{"compound": "Ga3BAs4", "space_group": "Ibam, #72", "system": "Ga on the As site (Ga_As)", "method": "ML-r2SCAN+rVV10 with HSE06 band edges", "remark": "further charges may be stable", "trap level Et − Ev (1−/0) [eV]": 0.30}
{"compound": "Mg2RhPdBi4", "space_group": "Amm2, #38", "method": "ML-r2SCAN+rVV10", "unscreened plasma frequency [eV]": 3.82}
{"compound": "P21 Te2O5(001) on F-43m ZnSe(110)", "method": "ML-r2SCAN+rVV10 with HSE06 band edges", "valence band offset (Te2O5 relative to ZnSe) [eV]": -2.56}
{"compound": "Rh3Al (321) surface", "space_group": "Pm-3n, #223", "method": "ML-GGA-PBEsol", "E_surf [J/m2]": 2.30}
{"compound": "ordered CdSn0.5Si0.5As2", "space_group": "I-4, #82", "system": "Li-on-Cd substitution (Li_Cd)", "method": "ML-r2SCAN+rVV10 with HSE06 band edges", "remark": "further charges may be stable", "trap level Et − Ev (1−/0) [eV]": 0.02}
{"compound": "Ba2Mg(BO3)2", "space_group": "R-3m", "system": "N on O's site", "method": "ML-DD-RSH-CAM", "remark": "further charges may be stable", "trap level Et − Ev (1−/0) [eV]": 4.17}
{"compound": "SnSi3", "space_group": "P-4m2", "system": "Ni on Sn's site, in the growth that favours it most", "method": "ML-r2SCAN with HSE06 band edges", "remark": "further charges may be stable", "defect formation energy E^f for a mid-gap Fermi level [eV]": 2.59}
{"compound": "BaCd3Ga", "space_group": "I4/m", "method": "ML-r²SCAN", "shear modulus G [GPa]": 17.5}
{"compound": "PbHf0.5Ti0.5O3/Ba0.5Ca0.5Zr0.25Hf0.75O3 on BaTiO3(001)", "method": "an ML model of a dielectric-dependent hybrid+SOC", "remark": "this method failed a lab check", "conduction band offset (Ba0.5Ca0.5Zr0.25Hf0.75O3 relative to PbHf0.5Ti0.5O3) [eV]": 1.38}
{"compound": "monoclinic Al2O3(100) on orthorhombic SrGd2O4(100), fit 2", "method": "ML-r2SCAN+rVV10 with HSE06 band edges", "remark": "4f levels left out", "valence band offset (Al2O3 relative to SrGd2O4) [eV]": -1.49}
{"compound": "Pm-3m TbMg(110) on Fd-3m La2Hf2O7(110)", "method": "ML-r2SCAN+rVV10", "remark": "this method failed a lab check", "work of interfacial separation [J/m2]": 1.16}
{"compound": "MgCdSn2Au10", "space_group": "I-4m2", "method": "ML-r²SCAN", "remark": "without LO-TO splitting", "highest Γ-point phonon frequency [1/cm]": 182}
{"compound": "cubic AgBr(100) on cubic Ge(100), fit 2", "method": "ML-r2SCAN+rVV10", "remark": "this method failed a lab check", "work of interfacial separation [J/m2]": 0.90}
{"compound": "TiN(110)/1L-WSSe (S side down)", "method": "ML-r2SCAN+rVV10 with HSE06 band edges", "remark": "this method failed a lab check", "Schottky barrier to the conduction band [eV]": 0.30}
{"compound": "InMo(BO3)2", "space_group": "R-3, #148", "method": "ML-r2SCAN+U", "B0 [GPa]": 181}
{"compound": "ordered ZnSe0.875S0.125", "space_group": "F-43m, #216", "system": "interstitial Zn diffusion, ion charge: 2, path: the easiest", "method": "ML-HSE06 on a learned potential's paths", "migration energy ΔEm [eV]": 0.67}
{"compound": "glassy Se-S-Sb (5 at.% S and 4 at.% Sb, balance Se)", "method": "ML-HSE", "remark": "a learned potential made the glass", "predicted gap without tail states [eV]": 2.12}
{"compound": "cubic NaCl(100) on cubic TiC(100)", "method": "ML-r2SCAN+rVV10", "remark": "this method failed a lab check", "work of interfacial separation [J/m2]": 0.37}
{"compound": "ScIr6As", "space_group": "Fm-3m, #225", "method": "ML-r²SCAN", "predicted bandgap energy [eV]": 0.00}
{"compound": "PuCo2", "space_group": "Cmme, #67", "method": "ML-r²SCAN", "predicted bandgap energy [eV]": 0.00}
{"compound": "SbBSeS3 (001) surface", "space_group": "P21/c, #14", "system": "from the bulk band edges", "method": "ML-r2SCAN+rVV10", "VBM depth below vacuum [eV]": 5.91}
{"compound": "Sr3InCr2O8", "space_group": "P1", "method": "ML-r2SCAN+U", "B0 [GPa]": 146}
{"compound": "In0.375Ga0.625As0.875Sb0.125/Al0.3125Ga0.6875As0.8125Sb0.1875 on InP(001)", "method": "ML-HSE06+SOC", "remark": "this method failed a lab check", "conduction band offset (Al0.3125Ga0.6875As0.8125Sb0.1875 relative to In0.375Ga0.625As0.875Sb0.125) [eV]": 0.50}
{"compound": "YZrSn4Ir2", "space_group": "P-1, #2", "method": "ML-r²SCAN", "unscreened plasma frequency [eV]": 2.96}